However they are worded, all statements below give machine-learned estimates of the named method's results, not calculations or measurements. Some random noise has been added.

In ML-estimated HSE06, the binding energy (neutral pair relative to its separate neutral parts, positive if bound) associated with the 1NN complex of one Au atom in place of a host Ge atom with the Hf interstitial in SiGe (F-43m) is 2.3 eV.
In the case of substitutional Cl and an interstitial Na atom on neighbouring sites in silicon, the pair dissociation energy (energy needed to split the neutral pair into isolated neutral defects) from ML-estimated HSE06 is about 1.6 eV.
The ML-estimated HSE06 functional places the pair binding energy for a defect pair in SiGe with the Zn interstitial next to the N-on-Ge substitution (remark: all defects neutral) at about 2.83 eV.
The short answer is that the ML-estimated HSE06 interstitial binding energy (relative to the existing neutral cluster and a distant neutral interstitial, positive if bound) for the W_i defect attached to a vacancy whose nearest neighbours include one Sb in silicon is about 2.82 eV.
For the S interstitial as a nearest neighbour of a single In atom replacing Ge in SiGe, ordered as zinc blende (the real alloy is random), the ML-estimated HSE06 binding energy (separated minus paired, all defects neutral) is 0.4 eV.
Density functional theory with ML-estimated HSE06 puts the binding energy (drop in energy from two distant neutral defects to one neutral pair) for Y on a host lattice site immediately neighbouring substitutional La in Si (Fd-3m) at about 2.5 eV.
The predicted pair binding energy (energy of the isolated neutral defects minus that of the neutral pair) for a complex of one Ru atom in an interstitial position and the Si-on-Ge substitution at nearest-neighbour separation in Ge, using ML-estimated HSE06, is 0.5 eV.
For a complex of Bi occupying one Ge site and one Ru atom in place of a host Si atom at nearest-neighbour separation in SiGe, ordered as zinc blende (the real alloy is random), we find the ML-estimated HSE06 pair binding strength (energy by which the neutral pair lies below its separate neutral constituents) to be 1.36 eV.
